Properties predicted by machine learning for known or invented materials (not simulated directly):

When the interface of In0.9375Al0.0625As0.9375Sb0.0625 with In0.1875Al0.8125As0.1875Sb0.8125, strained to GaSb (110) is calculated with ML-HSE06+SOC (remark: this method failed a lab check), the CBO (In0.1875Al0.8125As0.1875Sb0.8125 − In0.9375Al0.0625As0.9375Sb0.0625) is 1.34 eV.